Estimates from a network trained on simulations for real and hypothetical materials (not calculations).

At the ML-DFT (r2SCAN) level, a neutral zirconium-site vacancy in RhZr2Se6 (C2/m) (Zr-rich limit) shows an E_form of 6.5 eV.
At the ML model of the study of a defect (r²SCAN, against HSE06's band edges, with one trapped carrier's self-interaction removed) level, magnesium at an interstitial site in Bi14Mo5O36 (C2) (remark: further charges may be stable) shows a formation energy of the defect with the Fermi level at mid-gap, under growth conditions that favour it of 0.8 eV.